Estimated by a model fitted to DFT

SiC, Cr_C-V_C pair in the 0 charge state, 4H by estimated r2SCAN => migration barrier 5.29 eV